A fitted model's guesses.

compound	theory	remark	ΦBn [eV]
P-421c Pd4S(100) on Fm-3m CdF2(111)	ML-r2SCAN+rVV10 with HSE06 band edges	this method failed a lab check	0.8
PrOI (001) with a MoP (101̄1) overlayer	ML-r2SCAN+rVV10 with HSE06 band edges	this method failed a lab check; 4f levels left out	1.1
NaCl (100) with a ZrSi (010) overlayer	ML-r2SCAN+rVV10 with HSE06 band edges	this method failed a lab check	2.6
SrZn₂P₂ (101̄1) with a Pd (100) overlayer	ML-r2SCAN+rVV10 with HSE06 band edges	this method failed a lab check	0.7
WSe₂ (0001) with a PtSn (101̄0) overlayer	ML-r2SCAN+rVV10 with HSE06 band edges	this method failed a lab check	0.6
InS (100) with a MoC (101̄0) overlayer	ML-r2SCAN+rVV10 with HSE06 band edges	this method failed a lab check	0.2
Pm-3m ScAl3(110) on Fm-3m GeTe(100)	ML-r2SCAN+rVV10 with HSE06 band edges	this method failed a lab check	0.3
YNbO₄ (010) with an YZn (100) overlayer	ML-r2SCAN+rVV10 with HSE06 band edges	this method failed a lab check	0.6